Within ML-r²SCAN, melt-quenched amorphous Ni81Ga17Pd2 (at.%) (remark: a learned potential made the glass) is found to have an energy of formation from the elements of -0.05 eV/atom.

Within ML-r²SCAN+rVV10, glassy SiO2–P2O5–Al2O3 (77.3 mol% SiO2, 13.5 mol% P2O5, 9.2 mol% Al2O3) (remark: a learned potential made the glass) is found to have an energy of formation from the elements of -2.84 eV/atom.

glassy SiO2–Y2O3–Ta2O5 (83.7 mol% SiO2, 12.2 mol% Y2O3, 4.1 mol% Ta2O5) was studied in ML-r²SCAN+rVV10 (remark: a learned potential made the glass), where its energy of formation from the elements equals -3.15 eV/atom.

Within ML-r²SCAN, glassy Ti66N34 (at.%) (remark: a learned potential made the glass) is found to have an energy of formation from the elements of -1.14 eV/atom.

Within ML-r²SCAN+rVV10, amorphous Al47Si39K14 oxide (remark: a learned potential made the glass) is found to have an energy of formation from the elements of -3.04 eV/atom.

Within ML-r²SCAN+rVV10, glassy La72Ag22Se6 (at.%) (remark: a learned potential made the glass) is found to have an energy of formation from the elements of -0.29 eV/atom.

Within ML-r²SCAN+rVV10, amorphous P43Pd30Si27 oxide (remark: a learned potential made the glass) is found to have an energy of formation from the elements of -2.12 eV/atom.

melt-quenched amorphous Co55W15Zr7B23 (at.%) was studied in ML-r²SCAN (remark: a learned potential made the glass), where its energy of formation from the elements equals 0.00 eV/atom.

glassy Hf0.51Si0.31Y0.18O1.3N0.41 was studied in ML-r²SCAN+rVV10 (remark: a learned potential made the glass), where its energy of formation from the elements equals -3.01 eV/atom.

Within ML-r²SCAN+rVV10, glassy In27Te46Se27 (at.%) (remark: a learned potential made the glass) is found to have an energy of formation from the elements of -0.27 eV/atom.

Within ML-r²SCAN+rVV10, amorphous Ge94Zn6 oxynitride with 75% N (remark: a learned potential made the glass) is found to have an energy of formation from the elements of -0.61 eV/atom.

Within ML-r²SCAN+rVV10, glassy Al2O3–Lu2O3–SiO2 (61.3 mol% Al2O3, 27.4 mol% Lu2O3, 11.3 mol% SiO2) (remark: a learned potential made the glass) is found to have an energy of formation from the elements of -3.38 eV/atom.